cubic azane [I4̄3m, no. 217], (111) surface plane by ML-r2SCAN+rVV10 → γ_surf 0.3 J/m2
cubic Ba2 O6 Sn1 Zr1 [Fm3̄m, no. 225] by ML-r2SCAN → optical dielectric constant 4.3
rhombohedral ordered Al₀.₅In₀.₅F₃ [R3̄, no. 148], at 300 K by ML-r2SCAN+U → κ_lat without phonon-isotope scattering 7 W m-1 K-1
tetragonal Al4 N1 Zr1 [P4/m, no. 83] by ML-r2SCAN → bare plasma frequency ωpl 4.9 eV
trigonal Ba1 Cu1 Li2 O8 P2 [P3̄, no. 147], at 300 K by ML-r2SCAN → κ_lat without phonon-isotope scattering 2.8 W m-1 K-1
orthorhombic Ba3 O4 Pb1 [Pmn2₁, no. 31] by ML-r2SCAN → static dielectric constant κ 23
rhombohedral Au6 La2 Zn3 [R3̄c, no. 167] by ML-r2SCAN → formation energy from the elements -0.6 eV atom⁻¹
orthorhombic Al1 Mo1 O7 V1 [Pnma, no. 62] by ML-r2SCAN (remark: without LO-TO splitting) → maximum zone-center phonon frequency (no LO-TO splitting) 1081 cm^-1